# Learned estimates of DFT results for possibly hypothetical materials

Formula; Symmetry; Method; Formation energy from the elements [eV per atom]
EuCo2Ga3; Cmcm; ML-r2SCAN; -0.37